* Nb5W11 in P4/mmm: ML-r²SCAN spectral reflectance R(λ) at 550 nm 54.7 %
* Pt6NiCoMn8 in #65: ML-r²SCAN spectral reflectance R(λ) at 550 nm 59.7 %
* Y2CdO2 in #139: ML-r2SCAN+rVV10 spectral reflectance R(λ) at 550 nm 29.7 %
* AgMgBa2O6 in #225: ML-r²SCAN spectral reflectance R(λ) at 550 nm 21.8 %
* LaPd9S2 in P4/mmm: ML-r²SCAN spectral reflectance R(λ) at 550 nm 48.8 %
* ZnSc in #221: ML-r²SCAN spectral reflectance R(λ) at 550 nm 47.9 %
* GaSc2Ge3 in #38: ML-r²SCAN spectral reflectance R(λ) at 550 nm 54.7 %
* Ga2CuBaSi in #44: ML-r²SCAN spectral reflectance R(λ) at 550 nm 53.3 %
* SnCoZr in #189: ML-r²SCAN spectral reflectance R(λ) at 550 nm 53.7 %
* LaMn2SbN in #123: ML-r²SCAN spectral reflectance R(λ) at 550 nm 42.1 %
* Mg9La2Sr in #166: ML-r²SCAN spectral reflectance R(λ) at 550 nm 66.5 %
* ZrTlVPd7 in P-1: ML-r²SCAN spectral reflectance R(λ) at 550 nm 57.9 %